Surrogate-model predictions

wurtzite ZnO, Zn at an interstitial site as a nearest neighbour of an extra Zn atom between lattice sites | estimated HSE06 | neutral-state association energy: -0.53 eV
monoclinic HfO2, substitutional Ca on the Hf site next to P at a site normally held by Hf | ML-HSE06 | binding energy with pair and constituents neutral: 3.81 eV
diamond-cubic Ge (Fd-3m), interstitial Na atom directly beside substitutional Ga on the Ge site | ML-estimated HSE06 | charge-neutral pair binding energy: 1.15 eV
HfZrO4 (Pc), Ge in place of one Hf atom paired with a Li atom at an interstitial site, an ordered alloy | ML-estimated HSE06 | binding energy of the pair in charge state -1: 0.86 eV
anatase TiO2 (I41/amd), complex of a single H interstitial and P substituting for O at nearest-neighbour separation | estimated HSE06 | binding energy of the pair in charge state +8: -0.3 eV
c-In2O3, interstitial Li next to interstitial Na | ML-estimated HSE06 | complex binding energy for total charge +2: -0.21 eV
HfSiO4 (I41/amd), first-neighbour pair formed by substitutional Mo on the Hf site and the Ge_Hf substitutional defect | estimated HSE06 | binding energy evaluated at the conduction band's bottom: -1.36 eV
zinc-blende InP, nearest-neighbor pair of interstitial fluorine and nitrogen replacing a phosphorus atom | estimated HSE06 | binding energy (positive if they attract) (between neutral defects): 0.45 eV
4H-SiC, complex of a Te_C substitution and an O interstitial | ML-HSE06 | pair binding energy at total charge 0: 2.1 eV
2H-MoS2, hafnium replacing a molybdenum atom next to rhenium in place of one molybdenum atom | ML-predicted HSE06 | neutral binding energy: 1.37 eV
α-quartz SiO2 (P3221), nearest-neighbor pair of substitutional copper on the silicon sublattice and carbon on the silicon site | ML-estimated HSE06 | binding energy for C_Si(0) + Cu_Si(0) → C_Si–Cu_Si(0): 1.36 eV
rhombohedral LaAlO3, substitutional P on the La sublattice next to a vacant Al site | ML-HSE06 | binding energy for P_La(+2) + v_Al(0) → P_La–v_Al(+2): 1.07 eV
wurtzite AlN, extra Na atom between lattice sites next to one Li atom in place of a host Al atom | ML-HSE06 | binding energy (positive if they attract) (Li_Al(0) + Na_i(+1) → Li_Al–Na_i(+1)): 0.8 eV
rutile SnO2 (P42/mnm), Li on the Sn sublattice and Cl substituting for O on neighbouring sites | estimated HSE06 | binding energy of the +2 complex: 2.2 eV
monoclinic ZrO2, La on Zr's site next to interstitial Li | ML-HSE06 | neutral binding energy: 4.67 eV
CaF2 (Fm-3m), Sc on Ca's site next to a vacancy of Ca | ML-predicted HSE06 | neutral-state association energy: 7.11 eV
c-Si, complex of Se at a site normally held by Si and one Ga atom in place of a host Si atom at nearest-neighbour separation | ML-HSE06 | binding energy (positive if they attract) (Ga_Si(-1) + Se_Si(+1) → Ga_Si–Se_Si(0)): 0.99 eV
zinc-blende GaP, interstitial nickel beside an extra, interstitial potassium atom | ML-predicted HSE06 | binding energy, neutral complex from neutral partners: 0.12 eV
quartz-type GeO2, nearest-neighbor pair of a Ge_i interstitial and Ti substituting for Ge | ML-predicted HSE06 | stabilization energy of the pair in Ti_Ge(0) + Ge_i(0) → Ti_Ge–Ge_i(0): 0.61 eV
corundum (Al2O3), N interstitial adjacent to one Ga atom in place of a host Al atom | ML-predicted HSE06 | binding energy (positive if they attract) (Ga_Al(0) + N_i(-1) → Ga_Al–N_i(-1)): 0.12 eV
zinc-blende ZnSe, O interstitial beside a Cu_i interstitial | surrogate HSE06 | binding energy with pair and constituents neutral: 0.26 eV
C-type Sc2O3, S on the O site next to Ta substituting for Sc | ML-predicted HSE06 | energy lowering upon pairing, S_O(+4) + Ta_Sc(+2) → S_O–Ta_Sc(+6): -1.74 eV
SiGe, ordered as zinc blende (the real alloy is random), P_Ge-K_i pair | estimated HSE06 | fixed-charge binding energy (q = +2): -0.35 eV
wurtzite GaN, C interstitial beside a C atom occupying a N site | surrogate HSE06 | binding energy (positive if they attract) (C_N(0) + C_i(+2) → C_N–C_i(+2)): 2.22 eV
alpha-SnO, nearest-neighbor pair of silicon in place of one oxygen atom and substitutional iron on the tin sublattice | surrogate HSE06 | binding energy associated with Fe_Sn(0) + Si_O(+4) → Fe_Sn–Si_O(+4): 0.78 eV
h-BN (P63/mmc), Be on B's site next to interstitial Cl | ML-predicted HSE06 | binding energy (positive if they attract) (Be_B(-1) + Cl_i(-1) → Be_B–Cl_i(-2)): 0.06 eV
β-Ga2O3, missing Ga atom next to an extra, interstitial F atom | ML-estimated HSE06 | binding energy (positive if they attract) (v_Ga(-1) + F_i(-1) → v_Ga–F_i(-2)): 0.96 eV
C (Fd-3m), P on C's site next to interstitial Co | estimated HSE06 | binding energy (positive if they attract) (Fermi level at mid-gap): -1.29 eV
MgO (Fm-3m), F on O's site next to interstitial N | ML-predicted HSE06 | binding energy (positive if they attract) (F_O(+1) + N_i(+2) → F_O–N_i(+3)): -0.72 eV
bixbyite Y2O3, Li at an Y site next to a N atom at an interstitial site | ML-HSE06 | fixed-charge binding energy for Li_Y(-1) + N_i(+2) → Li_Y–N_i(+1): 2.96 eV
InGaZnO4 (P2/m), substitutional Fe on the In sublattice next to Si replacing an O atom, an ordered alloy | estimated HSE06 | pair binding energy (Fe_In(0) + Si_O(+6) → Fe_In–Si_O(+6)): 0.93 eV
zinc-blende AlAs, Si on Al's site next to Sn on Al's site | ML-HSE06 | charge-conserving binding energy for Si_Al(+1) + Sn_Al(+1) + 2 e⁻ → Si_Al–Sn_Al(0): -0.15 eV